Output of a DFT surrogate for possibly hypothetical materials:

Formula  Symmetry  Functional  Result
Ac3InO6  R-3  ML-r2SCAN0  electronic dielectric constant 3.54
AgCr2Na2O8  P1  ML-r2SCAN and HSE06  electronic dielectric constant 3.87
NiO6PtTe  C2/c  ML-hybrid DFT (HSE06)  electronic dielectric constant 5.07
Ca16PtS15  Im-3m  ML-DFT (r2SCAN)  ion-clamped dielectric constant (r²SCAN) 4.95
Al2As9In3Sc4  Cm  ML-DFT (r2SCAN)  ion-clamped dielectric constant (r²SCAN) 10.9
AsCsS2  P4/mnc  ML-hybrid DFT (HSE06)  electronic dielectric constant 4.07
AlMgN4PSr  P31  ML-DFT (r2SCAN)  ion-clamped dielectric constant (r²SCAN) 4.42
BaCa2S12Sn2SrY4  P-1  ML-hybrid DFT (HSE06)  electronic dielectric constant 5.99
Cd3O6Sb2  Pbam  ML-hybrid DFT (HSE06)  electronic dielectric constant 4.20
Ga15S13Sb9Zr2  P1  ML-DFT (r2SCAN)  ion-clamped dielectric constant (r²SCAN) 9.7
BaO8P2Sn  C2/m  ML-DFT (r2SCAN)  ion-clamped dielectric constant (r²SCAN) 2.77
K2TiO3  Cmce  ML-DFT (r2SCAN)  electronic dielectric constant 2.86
Bi5CaLa9O24Ti  P1  ML-hybrid DFT (HSE06)  electronic dielectric constant 4.27
Ca12CdMg2S15  P1  ML-DFT (r2SCAN)  ion-clamped dielectric constant (r²SCAN) 4.79
AsIn3S4  Cc  ML-r2SCAN and r2SCAN+rVV10  electronic dielectric constant 8.3
Be9SnGe2Te6As6  P42/mnm  ML-DFT (r2SCAN)  ion-clamped dielectric constant (r²SCAN) 9.4
lithium magnesium nitride  F-43m  ML-r2SCANh  electronic dielectric constant 4.38
Gd13MoO19  C2/m  ML-DFT (r2SCAN)  ion-clamped dielectric constant (r²SCAN) 4.91
rhombohedral erbium oxide fluoride  -  ML-hybrid DFT (HSE06)  electronic dielectric constant 3.13
A-type neodymium sesquioxide  -  ML-DFT (r2SCAN)  electronic dielectric constant 4.38
BiCsO2  Pbcm  ML-DFT (r2SCAN)  electronic dielectric constant 3.62
PrRbSe3Zn  Cmcm  ML-DFT (r2SCAN)  electronic dielectric constant 5.08
Co2NiO3  P-1  ML-r2SCAN+U and HSE06  electronic dielectric constant 5.08
Al2Be3O22Si8  C222  ML-hybrid DFT (HSE06)  electronic dielectric constant 2.25
Ge2Hg6NpO12Tl  P1  ML-r2SCANh  electronic dielectric constant 4.55
Ga5Gd3GeO14  P321  ML-DFT (r2SCAN)  electronic dielectric constant 3.79
K8RbNa3B4P8  P-1  ML-hybrid DFT (HSE06)  electronic dielectric constant 4.10
CsSe3TmZn  Cmcm  ML-hybrid DFT (HSE06)  electronic dielectric constant 4.91
Bi7LaMn8S32Sb8  P-4m2  ML-DFT (r2SCAN)  ion-clamped dielectric constant (r²SCAN) 10.0
Ca2OSe  Pmmn  ML-DFT (r2SCAN)  electronic dielectric constant 4.49
AgInTeS  Cc  ML-r2SCAN and r2SCAN+rVV10  electronic dielectric constant 8.3
NiO4Ti  P2/c  ML-DFT (r2SCAN)  ion-clamped dielectric constant (r²SCAN) 12.8